Estimates, from a fitted model

Table. ML-estimated C_11 [GPa].
Rb2Nb3Bi9O22 is 105
Ca2Ni17 [No. 194] is 229
IrTi0.5V1.5 is 365
Fe0.99O0.97Se0.03 is 225
Mn0.2Co0.8O is 253
CaCo5 is 166
Ag0.8Pt0.2 is 181
Dy2Sn2S7 is 106
PbBr4 is 18.3
TiV2O7 [No. 205] is 138
CeSb12Ir4 is 188
La2Co [R-3m] is 51
Fe0.37Cr1.63O3 is 332
YHO2 is 196
Y6SnBr10 is 49.2
VIrAu2 is 255
CNi2Sn2Tm is 200
Pt4MnIn is 262
Ti(WO4)2 is 151
YRe2Rh2C is 356
Hf3ScP3O15 is 261
DyAl3 is 133
Fe3Tl0.1Si0.9 is 216
Nd0.94Tm0.06 is 55
K3RbCr2O8 [No. 164] is 51
BeCo6Se10 is 157
Tm2Ga3N5 is 268
AlCu3 is 146
Te0.8W0.2O2 is 83
C0.99B0.01 is 1035
Be5Cu3 is 246
LiNi [No. 187] is 116